Properties predicted by machine learning for real and hypothetical materials:

Calculations on Cs3P2Br9 (P-3m1) with ML-r2SCAN + SOC yield a conduction-band spin-splitting constant α of 0.0000 eV Å.